The numbers that follow are not calculations or measurements: all are machine-learned estimates of what the specified method would give. Some random noise has been added.

For reference, the estimated r2SCAN relaxed separation work for Cu(111) in contact with Nb-ended NbB2(0001) (aluminium diboride structure) across an interface containing 9.3 atoms/nm² of H (remark: not checked against measurements) is about 2.1 J/m2.
Estimated HSE06 binding energy (cost of moving the two defects far apart, all species neutral) for a single O interstitial and a single Sn atom replacing C side by side in C (Fd-3m): about 1.19 eV.
Estimated r2SCAN puts the impurity-modified work of separation for Os(0001) bonded to B-ended aluminium diboride-type TiB2(0001) with 10.8 atoms of C per square nanometre in between (remark: not checked against measurements) at about 3.6 J/m².
For the pair binding energy of the N_O substitutional defect with a single N interstitial as its nearest neighbour in TiO2 (P42/mnm) (remark: all defects neutral), estimated HSE06 yields 2.7 eV.
Estimated work of separation for Al3Sc(111) on Ta2C(01-11) (anti-CdI2 structure) with 3/4 ML of Si trapped beneath the film (remark: not checked against measurements) (estimated r2SCAN): 1.62 J/m².
In this work, the association energy (energy released on pairing, with all species neutral) for the 1NN complex of the W-on-Zn substitution with a vacant Zn site in zinc-blende ZnS at the estimated HSE06 level is 4.7 eV.
For Ge (Fd-3m) with the Hf_Ge substitutional defect sitting right next to substitutional Ca, estimated HSE06 gives the neutral complex binding energy as 2.19 eV.
Within estimated r2SCAN, the relaxed work of separation (cost per unit area of detaching the film, with the impurity on the more favourable face) for Ir(001) deposited over 3.3 atoms of O per square nanometre on LaAlO3(11-20) (rhombohedral perovskite structure) (remark: not checked against measurements) comes to about 1.6 J/m2.
According to estimated r2SCAN+rVV10, the relaxed work of separation (impurity left on the energetically preferred surface) for the Pd(001)-on-HfO2(210) (polar orthorhombic hafnia structure) interface carrying 1.3e15 atoms/cm² of C (remark: this method failed a lab check: a work of adhesion's change between two substrates) equals 1.3 J/m².
Density functional theory with estimated HSE06 puts the neutral binding energy (referenced to the two isolated neutral defects, positive if pairing is favoured) for interstitial Mn in the first coordination shell of C on the Te sublattice in CdTe at 3.3 eV.
Entry for a single Mn interstitial in the first coordination shell of Mg substituting for Ge in germanium: estimated HSE06 binding energy (neutral pair relative to its separate neutral parts, positive if bound) = about 1.99 eV.
For a complex of one Mn atom in an interstitial position and Zr occupying one Cd site at nearest-neighbour separation in zinc-blende CdTe, the estimated HSE06 complex binding energy (sum of the two neutral formation energies minus that of the neutral pair) is 1.5 eV.
